Ra4Cl3OF3 in P63mc, Ra migration by the interstitial mechanism, charge: 2, path: the easiest; ML-HSE06 on a learned potential's paths; migration barrier 0.90 eV
Na10CoNi3Br2O8 in No. 143, at 300 K; ML-r²SCAN; monoisotopic lattice thermal conductivity 1.87 W/m-K
Cm AlGa3N4(010) [wurtzite (11-20)] on P4bm Ba2TiSi2O8(100); ML-r2SCAN+rVV10 with HSE06 band edges; valence band offset ΔE<sub>v</sub> (positive if lower in Ba<sub>2</sub>TiSi<sub>2</sub>O<sub>8</sub>) 2.27 eV
3C-SiC(100)–Gd<sub>3</sub>Si<sub>5</sub> interface; ML-r2SCAN with HSE06 band edges (remark: this method failed a lab check; 4f levels left out); electron Schottky barrier 0.28 eV
SeInSn24Ge4Sb4 in F-43m; ML-HSE06; predicted E<sub>g</sub> 0.00 eV
PtS<sub>2</sub> monolayer/Sb(01-12); ML-r2SCAN+rVV10; W<sub>ad</sub> (unrelaxed) 0.39 J/m2
Pt<sub>9</sub>Mg<sub>2</sub>Rb in #166, V<sub>Pt</sub> migration, path: the easiest; ML-r2SCAN on a learned potential's paths; migration barrier 1.66 eV
Cu<sub>3</sub>Au(111)/Sc<sub>2</sub>Si<sub>2</sub>O<sub>7</sub>(110) (thortveitite structure) interface; ML-r2SCAN+rVV10 (remark: this method failed a lab check); ideal work of separation 0.68 J/m2
amorphous Al-Y-Si-O-N (cation ratio Al:Y:Si = 71:19:10, N/(N+O) = 0.5); ML-r2SCAN with HSE06's shift (remark: a learned potential made the glass; this method failed a lab check); predicted Tauc band gap 4.30 eV
Au<sub>3</sub>Ti<sub>3</sub>C<sub>2</sub> in #191; ML-r²SCAN; elastic shear modulus 75 GPa
Sr<sub>4</sub>N<sub>2</sub>O<sub>9</sub> in #165, (10-10)-oriented surface, from the bulk band edges; ML-HSE06; IP 5.01 eV
Ca3ScAlSb4 in Ima2; ML-r2SCAN+rVV10; isotopically pure average lattice thermal conductivity at room temperature (r2SCAN, BTE) 1.61 W/m-K
6H-SiC(0001)–Mo<sub>3</sub>Si interface; ML-r2SCAN with HSE06 band edges (remark: this method failed a lab check); electron Schottky barrier 0.94 eV
amorphous Ge–Te–Se (26 at.% Ge, 17 at.% Te and 57 at.% Se); ML-r2SCAN+rVV10 (remark: a learned potential made the glass); Young's modulus (Y) 15.1 GPa
In<sub>3</sub>Ba<sub>3</sub>As<sub>2</sub>O<sub>10</sub> in #164; ML-r²SCAN; elastic shear modulus 31.4 GPa
Co<sub>5</sub>Mn<sub>2</sub>Ta in #139; ML-r²SCAN; bulk modulus B<sub>0</sub> 179 GPa
MoWV<sub>3</sub> in #12, (101)-oriented surface; ML-r²SCAN; vacuum work function 4.03 eV
MgZnRh<sub>5</sub>Ti<sub>3</sub> in #160; ML-r²SCAN; elastic shear modulus 83 GPa
NiGe2O5 in Cm; ML-r2SCAN+U; bulk modulus B<sub>0</sub> 131 GPa
InSb/InSb grown on GaSb(001); ML-HSE06+SOC (remark: this method failed a lab check); conduction band offset ΔE<sub>c</sub> (positive if lower in the first layer) 0.01 eV
CaCN2 in R-3m, S on N's site; ML-r2SCAN with HSE06 band edges (remark: further charges may be stable); (+1/0) level relative to the valence band maximum 2.67 eV
CdGa on ZrO<sub>2</sub>; ML-r²SCAN (remark: a learned potential made the glass); W<sub>sep</sub> (unrelaxed) 0.65 J/m2
C<sub>3</sub>Ge<sub>2</sub>B<sub>6</sub>O<sub>16</sub> in #2; ML-r²SCAN; static k value 4.97
Ni<sub>3</sub>Fe<sub>4</sub> in #139; ML-PBEsol; bulk resistivity at room temperature 3.90 micro-ohm cm
amorphous Si59La32Al9 oxynitride with 8% N; ML-r²SCAN (remark: a learned potential made the glass); formation energy -3.05 eV atom⁻¹
Sr<sub>0.5</sub>Pb<sub>0.5</sub>HfO<sub>3</sub>/KTaO<sub>3</sub> grown on SrHfO<sub>3</sub>(001); an ML model of a dielectric-dependent hybrid+SOC (remark: this method failed a lab check); conduction band offset ΔE<sub>c</sub> (positive if lower in Sr<sub>0.5</sub>Pb<sub>0.5</sub>HfO<sub>3</sub>) -1.43 eV
AlGaN<sub>2</sub>(0001)–V<sub>3</sub>Pd interface; ML-r²SCAN; interfacial energy γ 0.59 J/m2
β-Ga<sub>2</sub>O<sub>3</sub>(-201)–HfNi<sub>2</sub>Ga interface; ML-r2SCAN with HSE06 band edges (remark: this method failed a lab check); electron Schottky barrier -0.22 eV
amorphous AlTaO4 on Ga2AsSb; ML-r2SCAN with hybrid band edges (remark: a learned potential made the glass; this method failed a lab check); CBO (AlTaO<sub>4</sub> relative to Ga<sub>2</sub>AsSb) 2.06 eV
Ir(111)/Ta-terminated Ta<sub>2</sub>N(10−11) (ε-Fe2N structure) interface; ML-r2SCAN+rVV10 (remark: this method failed a lab check); ideal work of separation 5.80 J/m2
ClLuO4Sb2 in P4/mmm, (001) surface; ML-r²SCAN; IP 6.50 eV
amorphous As–Sb–Se (27 at.% As, 33 at.% Sb and 40 at.% Se); ML-r2SCAN with HSE06's shift (remark: a learned potential made the glass; this method failed a lab check); predicted Tauc band gap 0.91 eV